Surrogate-model predictions

With surrogate r2SCAN+rVV10, we obtain for cubic ZrRh₃ (110) grown on trigonal Ta₂C (01-11) a work of separation of 4.96 J/m². Calculations on monoclinic MoO₂ (10-1) grown on rhombohedral RbLuO₂ (0001) with surrogate r2SCAN+rVV10 (remark: this method failed a lab check: work of separation) yield a work of separation of 0.67 J/m².